Estimated by a model fitted to DFT

Compound & Method & Remark & Work of separation [J/m²] \\
\hline
ScGe(010) [Cmcm] on a GaAs(110) [F$\bar{4}$3m] substrate & ML-estimated r2SCAN+rVV10 & this method failed a lab check: work of separation & 1.38 \\
TiAlN$_2$(001) [P4/mmm] [rock salt (100)] on a ZrS(001) [P4/nmm] substrate & ML-estimated r2SCAN+rVV10 & - & 1.22 \\
Pm-3m HoMg(100) on P4/mmm TaRu(110) & ML-estimated r2SCAN+rVV10 & - & 3.28 \\
ZrSi$_2$(021) [Cmcm] on a Ta(111) [Im$\bar{3}$m] substrate & ML-estimated r2SCAN+rVV10 & - & 4.24 \\